# Surrogate-model predictions (not first-principles results)

ZrScN2 (P4/mmm, no. 123), (001) facet
functional: ML-RPBE
E_ads(O) from RPBE: -0.45 eV

LaFeAl5 (P4/mmm, no. 123), (111) facet
functional: ML-r²SCAN
r²SCAN ΔE_ads(H): -0.69 eV

Ag3CuCl4 (I-42m, no. 121), (101) facet
functional: an ML model of the study of adsorption in HSE06 (starting from r²SCAN+rVV10's structures)
energy of adsorption of CO from the Heyd–Scuseria–Ernzerhof (HSE06) functional: -0.44 eV

RbNi2CoO6 (C2/m), (100) surface
functional: ML-RPBE
E_ads(N) from RPBE: 2.41 eV

Co3Ni (Cmmm), (131) surface
functional: ML-RPBE
E_ads(N) from RPBE: -0.03 eV

Y2Ir9B6 (P6/mmm), (0001) surface
functional: an ML model of the study of adsorption in HSE06+D4 (starting from r²SCAN's structures)
HSE06+D4 adsorption energy of hydrogen: -1.05 eV

Cr2BaO3 (P4/mmm, no. 123), (101) facet
functional: ML-RPBE
E_ads(H) from RPBE: -0.38 eV

CaIn3Ge4 (I-4m2, no. 119), (001) facet
functional: ML-r²SCAN
r²SCAN ΔE_ads(H): -0.08 eV

Ti2NbOs (Fm-3m, no. 225), (110) facet
functional: an ML model of the study of adsorption in HSE06+D4 (starting from r²SCAN's structures)
ΔE_ads(NH3) at the HSE06-D4 level: -1.39 eV

Zr2MoPd (P4/mmm), (001) surface
functional: ML-r²SCAN
r²SCAN ΔE_ads(H): -0.80 eV

Pt8Si (I4/mmm), (301) surface
functional: ML-BEEF-vdW, on RPBE's structures
E_ads(H) from BEEF-vdW: -0.37 eV

TiS2 (P42/mnm), (100) surface
functional: ML-RPBE
E_ads(C) from RPBE: 4.20 eV

ZnSiP2 (I-42d), (110) surface
functional: ML-r²SCAN
r²SCAN ΔE_ads(N): 0.76 eV

ordered Hf0.5Zr0.5Se (P-6m2, no. 187), (0001) facet
functional: ML-r²SCAN
ΔE_HCOO* (r2SCAN): -3.83 eV

Hf3SiN2 (Immm), (010) surface
functional: an ML model of the study of adsorption in HSE06 (starting from r²SCAN's structures)
hybrid-DFT (HSE06) adsorption energy for *N: -1.01 eV

Ir5PtBeAuGe4 (Imm2, no. 44), (010) facet
functional: ML-RPBE
E_ads of CO (RPBE): -1.26 eV

Pa2HgGePb2O10 (P21/m, no. 11), (101) facet
functional: ML-RPBE
E_ads of OOH (RPBE): 4.31 eV

Co4Pd12S7 (I-43m), (110) surface
functional: ML-RPBE
E_ads(O) from RPBE: 1.10 eV

Ni2NbGa (Fm-3m, no. 225), (331) facet
functional: ML-RPBE
E_ads(Cl) from RPBE: -1.66 eV

SrMo2 (Fd-3m, no. 227), (111) facet
functional: an ML model of the study of adsorption in HSE06 (starting from r²SCAN's structures)
hybrid-DFT (HSE06) adsorption energy for *H: -0.85 eV

MgAu7 (Fm-3m, no. 225), (331) facet
functional: ML-RPBE
E_ads(H) from RPBE: 0.21 eV

Ge9As6Pd10 (Pnma, no. 62), (010) facet
functional: ML-r²SCAN
r²SCAN ΔE_ads(O): 0.66 eV

La4Hf3Ni5O17 (R-3, no. 148), (01-12) facet
functional: an ML model of the study of adsorption in HSE06+D4 (starting from r²SCAN's structures)
ΔE_ads(OH) at the HSE06-D4 level: 0.41 eV

Hf4ScCoRu6Rh2 (P4/mmm, no. 123), (100) facet
functional: ML-RPBE
E_ads(H) from RPBE: -0.84 eV